Machine-learning estimates, not calculations

At the ML-estimated r²SCAN+rVV10 level, the Sr-terminated SrMoO3 (001)/Ce (001) interface (remark: this method has passed no lab check, and failed one on pairs that react) shows an interfacial cleavage energy of 1.38 J m-2.

According to ML-estimated r²SCAN+rVV10, La2BiO2 (101) [I4/mmm] with a NbPd3 (101) [I4/mmm] overlayer has a work of separation (WoS) of 2.62 J m-2.